Estimates, from a fitted model

Similarly, the ML-estimated electron affinity of rhombohedral europium(III) bromide (EuBr₃) [R-3, no. 148] is 4.78 electronvolts.